Output of a DFT surrogate for real and hypothetical materials (not calculations)

According to ML-r2SCAN+rVV10, AcAgTeSe (Cmm2) has a predicted V(dE_g/dV) of 0.46 eV.

At the ML-r2SCAN+U level, CoAs2O6 (P-31m) shows a predicted V(dE_g/dV) of -2.41 eV.

At the ML-r2SCAN level, MgBeSi2As4 (I-4) shows a predicted V(dE_g/dV) of 1.95 eV.

According to ML-r2SCAN, CdGaAsSe (R3m) has a predicted V(dE_g/dV) of -4.97 eV.

At the ML-r2SCAN level, BaLaAuO3 (Cmcm) shows a predicted V(dE_g/dV) of -0.85 eV.

At the ML-r2SCAN level, AlSbTe (Pnma) shows a predicted V(dE_g/dV) of 2.02 eV.

According to ML-r2SCAN, BaSn(CN2)2 (P21/c) has a predicted V(dE_g/dV) of 2.45 eV.

According to ML-r2SCAN, Li4Al2Ti5Nb4O25 (P1) has a predicted V(dE_g/dV) of -1.04 eV.

At the ML-r2SCAN level, SrMg2P2 (P-3m1) shows a predicted V(dE_g/dV) of 1.03 eV.

According to ML-r2SCAN, DyPtSb (F-43m) (remark: 4f levels left out) has a predicted V(dE_g/dV) of -7.52 eV.

According to ML-r2SCAN+U, FeMoF6 (R-3) has a predicted V(dE_g/dV) of -0.12 eV.

According to ML-r2SCAN, Rb4K2BiAs (P-6m2) has a predicted V(dE_g/dV) of -1.73 eV.

According to ML-r2SCAN, La2CuP2O (C2/m) has a predicted V(dE_g/dV) of 0.89 eV.

According to ML-r2SCAN, Pb3BiNiNb3O13 (P1) has a predicted V(dE_g/dV) of 2.98 eV.

At the ML-r2SCAN+U level, Ba3Fe2O6 (I4/mmm) shows a predicted V(dE_g/dV) of 0.05 eV.

According to ML-r2SCAN, In5S5Cl (Pmn21) has a predicted V(dE_g/dV) of 4.18 eV.

At the ML-r2SCAN level, CaFePF (P4/nmm) shows a predicted V(dE_g/dV) of 1.47 eV.

At the ML-r2SCAN level, CdAlAsSe (Pmn21) shows a predicted V(dE_g/dV) of -5.12 eV.

At the ML-r2SCAN level, GdPtO3 (C2/m) shows a predicted V(dE_g/dV) of -2.39 eV.

At the ML-r2SCAN+rVV10 level, C5H4NiNIn3Ge (P21/c) shows a predicted V(dE_g/dV) of 1.20 eV.

At the ML-r2SCAN+U+rVV10 level, NiMn2O6 (C2/m) shows a predicted V(dE_g/dV) of 2.23 eV.

At the ML-r2SCAN+U level, Zn2Mn(SbO4)2 (P-1) shows a predicted V(dE_g/dV) of 1.64 eV.

At the ML-r2SCAN+rVV10 level, Cs2Sr2BiSb (P4mm) shows a predicted V(dE_g/dV) of -2.37 eV.

According to ML-r2SCAN, Li2MgB4N4H20 (I41/a) has a predicted V(dE_g/dV) of -1.81 eV.